Machine-learning estimates, not calculations

Calculations on a Ge_Si-K_i pair in beta-Si3N4 with ML-estimated HSE06 (remark: shallow levels aren't counted) yield a (+1/-1) defect level above the top of the valence band of 3.79 eV.

Calculations on Mo on Hf's site next to interstitial Cr in monoclinic HfO2 (P21/c) with ML-HSE06 (remark: shallow levels aren't counted) yield a (-1/-2) defect level above the top of the valence band of 5 eV.

Calculations on S on C's site next to Zr on C's site in C (Fd-3m) with surrogate HSE06 (remark: shallow levels aren't counted) yield a (+1/0) defect level above the top of the valence band of 3.23 eV.

Calculations on In on Ga's site next to Na on Ga's site in zinc-blende GaAs (F-43m) with ML-HSE06 (remark: shallow levels aren't counted) yield a (0/-1) defect level above the top of the valence band of 0.15 eV.

Calculations on a N_O-Sc_Ga pair in β-Ga2O3 (C2/m, #12) with surrogate HSE06 (remark: shallow levels aren't counted) yield a (0/-1) defect level above the top of the valence band of 2.42 eV.

With ML-predicted HSE06, we obtain for a Br_Sb-Hf_Ga pair in cubic GaSb (remark: shallow levels aren't counted) a (+2/+1) defect level above the top of the valence band of 0.08 eV.

With surrogate HSE06, we obtain for a S_C-Be_i pair in 4H-SiC (remark: shallow levels aren't counted) a (+1/0) defect level above the top of the valence band of 2.62 eV.

With ML-HSE06, we obtain for a Cu-for-B substitution paired with a Se-for-As substitution in cubic AsB (remark: shallow levels aren't counted) a (0/-1) defect level above the top of the valence band of 0.69 eV.

Calculations on an In_Si-Re_Si pair in diamond cubic Si with surrogate HSE06 (remark: shallow levels aren't counted) yield a (+1/0) defect level above the top of the valence band of 0.95 eV.

Calculations on a Fe_Al-Ga_Al pair in α-Al2O3 with estimated HSE06 (remark: shallow levels aren't counted) yield a (-2/-3) defect level above the top of the valence band of 7.99 eV.

Calculations on an As_O-Cu_i pair in low quartz (SiO2) with ML-predicted HSE06 (remark: shallow levels aren't counted) yield a (+4/+3) defect level above the top of the valence band of 0.12 eV.

Calculations on B on Hf's site next to Na on Zr's site in HfZrO4 (Pc) (an ordered alloy) with ML-HSE06 (remark: shallow levels aren't counted) yield a (0/-1) defect level above the top of the valence band of 1.11 eV.

Calculations on an Y_Ge-Be_i pair in rutile GeO2 with ML-estimated HSE06 (remark: shallow levels aren't counted) yield a (+2/+1) defect level above the top of the valence band of 0.04 eV.

With ML-predicted HSE06, we obtain for a defect pair of a W atom occupying a Si lattice site and vanadium in an interstitial position in hafnon (HfSiO4) (remark: shallow levels aren't counted) a (-2/-3) defect level above the top of the valence band of 6.46 eV.

With ML-HSE06, we obtain for a F_O-C_i pair in wurtzite ZnO (remark: shallow levels aren't counted) a (+3/+2) defect level above the top of the valence band of 0.48 eV.

With ML-predicted HSE06, we obtain for a P_N-Ti_Ga pair in wurtzite GaN (remark: shallow levels aren't counted) a (+1/0) defect level above the top of the valence band of 2.75 eV.